| Formula | Symmetry | Case | Functional | Remark | Result |
|---|---|---|---|---|---|
| orthorhombic TaNiAl intermetallic | Cmcm | - | ML-r²SCAN | - | resistivity ρ at 300 K 37.0 μΩ-cm |
| orthorhombic scandium digermanide (ScGe2) | Cmcm | Ge_i migration, path: the easiest | ML-r2SCAN on a learned potential's paths | - | activation barrier for hopping 0.15 eV |
| CsReO4 | I41/a | - | ML-HSE06, on the structure from r2SCAN | - | ε∞ (HSE06) 2.46 |
| tetragonal Zn2TeF2 | I4/mmm | - | ML-r²SCAN | without LO-TO splitting | highest phonon wavenumber at q = 0 (without LO–TO splitting) 338 cm-1 |
| P63/mmc Zr(0001) on Pnma SrZnO2(001) | - | - | ML-r2SCAN+rVV10 with HSE06 band edges | this method failed a lab check | n-type SBH 0.37 eV |
| rhombohedral Ti5Nb25Al6Cr4 intermetallic | R3m | (0001) slab | ML-r²SCAN | - | surface energy σ 2.21 J/m^2 |
| hexagonal Nb2Al intermetallic | P63/mmc | (10-11) slab | ML-r²SCAN | - | surface energy σ 2.43 J/m^2 |
| amorphous Ge39Se52S9 | - | - | ML-r2SCAN+rVV10 | a learned potential made the glass | energy of formation from the elements -0.19 eV per atom |
| In0.25Al0.375Ga0.375As/InP, strained to InP0.6875Sb0.3125 (001) | - | - | ML-HSE06 + SOC | this method failed a lab check | valence band offset of In0.25Al0.375Ga0.375As with respect to InP 0.33 eV |
| AgBr(100) on top of Si2N2O(110) | - | - | ML-r2SCAN+rVV10 with HSE06 band edges | - | valence band offset of AgBr with respect to Si2N2O 1.01 eV |
| amorphous Ga7Ge5Te67Se21 | - | - | ML-r2SCAN+D3 | a learned potential made the glass | estimated Eg excluding tail states 0.97 eV |
| monoclinic zirconium triselenide (ZrSe3) | P21/m | (001) slab | ML-r2SCAN+D4 | - | valence band maximum below the vacuum level 5.64 eV |
| tetragonal YbCo2Si2 (ytterbium cobalt silicide) | I4/mmm | - | ML-PBEsol | - | resistivity ρ at 300 K 11.4 μΩ-cm |
| MgEr/Ge(001) stack | - | - | ML-r2SCAN with HSE06 band edges | this method failed a lab check; 4f levels left out | n-type SBH 0.27 eV |
| Pd2Ge/Ge(110) stack | - | - | ML-r2SCAN with HSE06 band edges | this method failed a lab check | n-type SBH 0.60 eV |
| Zn3Ge5 | I4/m | - | ML-r²SCAN | - | resistivity ρ at 300 K 29.4 μΩ-cm |
| La2SeH4 | C2/c | - | ML-r2SCAN+rVV10 | - | estimated band gap 2.59 eV |
| rhombohedral LuLaO3 (lutetium lanthanum oxide) | R-3c | Be dopant on a La site | ML-r2SCAN with HSE06 band edges | further charges may be stable | trap level Et − Ev (0/−) 1.05 eV |
| orthorhombic HfZr2N (hafnium zirconium nitride) | Cmmm | - | ML-r²SCAN | - | direction-averaged coefficient of linear thermal expansion (CLTE) at 300 K 5.8 ppm/°C |
| crystalline Nb3Re on amorphous Al2O3 with 2 O/nm² between them | - | - | ML-r²SCAN | a learned potential made the glass; this method failed a lab check | EWF 4.05 eV |
| monoclinic LiTaTi3N6 (lithium tantalum titanium nitride) | C2/c | - | ML-HSE06 | - | E_form -1.36 eV per atom |
| monoclinic Ti7Fe2Co9Ni intermetallic | P2/m | - | ML-r²SCAN | - | ωp 2.71 eV |
| Ir(111) on top of ZrO2-terminated BaZrO3(001) | - | - | ML-r2SCAN+rVV10 | this method failed a lab check | interfacial work of separation 1.38 J/m^2 |
| amorphous (MgO)0.497(Al2O3)0.183(SiO2)0.32 | - | - | ML-HSE06 | a learned potential made the glass | estimated band gap including tail states 5.16 eV |